Machine-learning estimates, not calculations

estimated r2SCAN+rVV10 gives the CoB(210) [Pnma]/Rb₂S₃(010) [Cmc2₁] interface (remark: this method failed a lab check: work of separation) an ideal work of separation (W_sep) of 1.29 J/m².
estimated r2SCAN+rVV10 gives Pm-3m CoGa(110) on Pnnm CrB4(100) an ideal work of separation (W_sep) of 3.84 J/m².
estimated r2SCAN+rVV10 gives the Co(101̄1) [P6₃/mmc]/InGaO₃(0001) [P6₃/mmc] interface (remark: this method failed a lab check: work of separation) an ideal work of separation (W_sep) of 1.84 J/m².
estimated r2SCAN+rVV10 predicts that CuPd(110) on TaC(001) (rock salt structure) (remark: this method has passed no lab check, and failed one on pairs that react) has a separation work of 2.81 J/m².